Surrogate-model predictions

CaF2 in Fm-3m, Nb atom at an interstitial site in charge state +2, fluorite-type; ML-r2SCAN; hopping barrier for long-range diffusion: 2.4 eV
Sc2O3 in Ia-3, vacancy-mediated Fe diffusion, bixbyite, on Sc's site, paired with a vacancy of Sc, charge -3; surrogate r2SCAN; migration barrier: 2.28 eV
ZnTe, +1 state of Al_i, zinc-blende; estimated r2SCAN; migration energy: 1.01 eV
HfO2, mobile interstitial Ag in charge state 0, monoclinic; ML-predicted r2SCAN; diffusion barrier: 2.13 eV